Machine-learning estimates for possibly hypothetical materials

## orthorhombic F3 Y1 in #62, Zr_Y center
ML-HSE06 hybrid DFT results
remark: further charges may be stable
E(+/0) - E_VBM: 7.4 eV

## rhombohedral I1 Li2 O6 Sc1 in #146, H_O center
ML-r²SCAN with HSE06 band edges results
remark: further charges may be stable
E(+/0) - E_VBM: 3.1 eV

## Cd4BeS5 in I-4, Al on Be's site
ML-HSE06 hybrid DFT results
remark: further charges may be stable
E(+/0) - E_VBM: 2.6 eV

## tetragonal Ca2 N2 Zn1 in #139, Fe_Zn center
ML-r²SCAN with HSE06 band edges results
remark: further charges may be stable
E(+/0) - E_VBM: 0.7 eV

## orthorhombic ordered Hg0.25Zn0.75Se in #31, Se_i center
ML-HSE06 hybrid DFT results
remark: further charges may be stable
E(+/0) - E_VBM: 0.3 eV

## monoclinic P2 Zn1 in #14, O_P center
ML-r²SCAN with HSE06 band edges results
remark: further charges may be stable
E(+/0) - E_VBM: 0.4 eV

## M-TbTaO4, W_Ta center
ML-HSE06 hybrid DFT results
remark: further charges may be stable; 4f levels left out
E(+/0) - E_VBM: 3.8 eV

## Zn5Se4S in R3m, Al on Zn's site
ML-r²SCAN with HSE06 band edges results
remark: further charges may be stable
E(+/0) - E_VBM: 2.4 eV